Q: What does ML-r2SCAN give for Y₆ZrGaSn₂ [P-62m]?
A: The N(EF) with SOC is 0.56 per eV per atom.